Q: What does ML-r2SCAN give for Cu$_2$In$_2$V$_3$Al$_6$Sr in C2/m?
A: The permittivity at 633 nm (ε1) is 4.8.

Q: What does ML-r²SCAN+rVV10 give for Pt$_2$Sr$_3$Sb$_3$ in Cmcm?
A: The permittivity at 633 nm (ε1) is 6.9.

Task: estimate the ML-r2SCAN result for Ba2AlSn2 in Ibam.
Answer: permittivity at 633 nm (ε1) 7.3

Q: What does ML-r2SCAN give for V$_4$MnNb in F$\bar{4}$3m?
A: The permittivity at 633 nm (ε1) is 1.2.

Q: What does ML-r2SCAN give for Mn$_7$Zr$_6$ in C2/m?
A: The permittivity at 633 nm (ε1) is -1.6.

Task: estimate the ML-r²SCAN+rVV10 result for Bi$_2$PdMn$_2$ in P3m1.
Answer: permittivity at 633 nm (ε1) 1.0

Q: What does ML-r2SCAN give for MgAl$_2$Ge in Fm$\bar{3}$m?
A: The permittivity at 633 nm (ε1) is -33.8.

Q: What does ML-r2SCAN give for Sn$_2$W$_5$ in R$\bar{3}$m?
A: The permittivity at 633 nm (ε1) is 10.9.

Q: What does ML-r²SCAN+rVV10 give for YCCl in C2/m?
A: The permittivity at 633 nm (ε1) is 2.3.

Q: What does ML-r2SCAN give for La$_4$BaO$_6$ in Cmcm?
A: The permittivity at 633 nm (ε1) is -0.1.

Q: What does ML-r2SCAN give for Mg$_4$Ti$_2$P$_2$Ir in Cmme?
A: The permittivity at 633 nm (ε1) is 3.3.

Task: estimate the ML-r2SCAN result for Ru$_6$TiSi$_6$ in P6/mmm.
Answer: permittivity at 633 nm (ε1) 4.9

Q: What does ML-r2SCAN give for AuPd$_2$Ti$_2$ in P$\bar{1}$?
A: The permittivity at 633 nm (ε1) is 4.5.

Task: estimate the ML-r2SCAN result for Ir$_2$Co$_3$Al$_2$Zr$_2$F$_3$ in P$\bar{4}$3m.
Answer: permittivity at 633 nm (ε1) 9.5

Task: estimate the ML-r2SCAN result for Nb$_{16}$Ti$_3$TaB$_4$ in P4/mmm.
Answer: permittivity at 633 nm (ε1) -4.1

Q: What does ML-r2SCAN give for Pt$_4$Sr$_2$GeAs$_3$ in P$\bar{4}$m2?
A: The permittivity at 633 nm (ε1) is -4.5.

Task: estimate the ML-r2SCAN result for ZnAu$_2$Zr in Pmmn.
Answer: permittivity at 633 nm (ε1) -0.8

Task: estimate the ML-r2SCAN result for AlRhMg$_2$Ca in P4/mmm.
Answer: permittivity at 633 nm (ε1) 4.5

Q: What does ML-r2SCAN give for Pt$_3$Ga$_9$In$_4$Y$_2$Ca$_9$ in P31m?
A: The permittivity at 633 nm (ε1) is -0.6.

Q: What does ML-r2SCAN give for PtRu$_2$La$_5$ in I4/mcm?
A: The permittivity at 633 nm (ε1) is -5.2.

Q: What does ML-r²SCAN+rVV10 give for Ta$_2$Te$_3$S$_2$O in Immm?
A: The permittivity at 633 nm (ε1) is 7.1.

Q: What does ML-r2SCAN give for Zr$_6$Ra$_2$SiO$_7$ in Cmmm?
A: The permittivity at 633 nm (ε1) is 4.1.

Task: estimate the ML-r2SCAN result for PdIr$_2$RuLa$_6$ in R3.
Answer: permittivity at 633 nm (ε1) 3.2

Task: estimate the ML-r2SCAN result for AlCuBa in P6$_3$/mmc.
Answer: permittivity at 633 nm (ε1) -8.8